These calculated values have been blurred a little, so none is exact.

Approximate r²SCAN | the Si(In)–N(O) center in bixbyite indium oxide | lowest calculated energy vs. the NN pair (charge 0, separation 4.31 Å) | 0.24 eV
For reference, the approximate r²SCAN lowest calculated energy vs. the NN pair (charge -3, separation 4.02 Å) for the N(O)–Ba(Hf) center in monoclinic hafnium oxide (P21/c) is about -0.49 eV.
The lowest calculated energy vs. the NN pair (charge 0, separation 4.57 Å) obtained with approximate r²SCAN for In on Zn's site next to N on O's site in wurtzite ZnO (P63mc) is 0.5 eV.
At the approximate r²SCAN level, the lowest calculated energy vs. the NN pair (charge -1, separation 3.49 Å) for F on O's site next to Mg on Ti's site in rutile TiO2 (P42/mnm) (remark: sensitive to the host's soft mode) is about 0.5 eV.
According to approximate r²SCAN, the lowest calculated energy vs. the NN pair (charge 0, separation 3.63 Å) for the P(Ge)–N(O) center in hexagonal germanium dioxide equals about 0.75 eV.
Q: What is the approximate r²SCAN lowest calculated energy vs. the NN pair (charge 0, separation 5.39 Å) for N on O's site next to Zr on La's site in hexagonal La2O3 (P-3m1)? A: about 0.5 eV.
Evaluating the lowest calculated energy vs. the NN pair (charge 0, separation 4.14 Å) for Hf on Al's site next to N on O's site in rhombohedral LaAlO3 (R-3c) with approximate r²SCAN gives about 0.2 eV.
